Machine-learning estimates, not calculations

| Compound | Method | Remark | Work of separation [J/m²] |
|---|---|---|---|
| Lu2Ti2O7(110) [Fd-3m]/ScAlO3(100) [Pnma] | ML-r2SCAN+rVV10 | - | 1.46 |
| Fm-3m BaF2(111) on P-3m1 MgBe2N2(0001) | ML-r2SCAN+rVV10 | - | 0.56 |
| TbZn(100) [Pm-3m]/V2C(110) [Pbcn] | ML-r2SCAN+rVV10 | - | 3.89 |
| Sb2Te(0001) [P-3m1]/MoO3(100) [Pnma] | ML-r2SCAN+rVV10 | this method failed a lab check: work of separation | 0.36 |
| P42/mnm MoO2(100) on I4/mmm Sr4As2O(001) | ML-r2SCAN+rVV10 | this method failed a lab check: work of separation | 1.12 |
| PtCoO2(01-12) [R-3m]/TaRu(101) [P4/mmm] | ML-r2SCAN+rVV10 | - | 3.74 |
| V3B4(110) [Immm]/PtIn2(111) [Fm-3m] | ML-r2SCAN+rVV10 | - | 2.11 |
| YSi(111) [Cmcm]/NaInS2(10-14) [R-3m] | ML-r2SCAN+rVV10 | this method failed a lab check: work of separation | 0.86 |